Estimates for ideal, clean interfaces

At the surrogate r2SCAN+rVV10 level, A15 Nb3Te(111) on an orthorhombic BaPdS2(110) substrate (remark: this method failed a lab check: work of separation) shows a separation work of 2.2 J m⁻². According to surrogate r2SCAN+rVV10, orthorhombic YSi(111) on an orthorhombic Bi2MoO6(100) substrate (remark: this method failed a lab check: work of separation) has a separation work of 1.6 J m⁻². According to surrogate r2SCAN+rVV10, P6/mmm LaZn5(0001) on Fm-3m K2S(111) (remark: this method failed a lab check: work of separation) has a separation work of 0.7 J m⁻². According to surrogate r2SCAN+rVV10, hexagonal Sc5Si3(10-10) on a tetragonal CuAlS2(101) substrate (remark: this method failed a lab check: work of separation) has a separation work of 2.1 J m⁻².